| Crystal | Symmetry | System | Method | Result |
|---|---|---|---|---|
| Ti2InO (titanium indium oxide) | P63/mmc, No. 194 | (0001) face | an ML model of the study of adsorption in HSE06+D4 (starting from r2SCAN's structures) | ΔE_ads(CO) at the HSE06-D4 level -2.9 eV |
| ZrTeS | P3m1, No. 156 | (0001) face | ML-RPBE | hydrogen adsorption energy calculated with the RPBE functional 0.9 eV |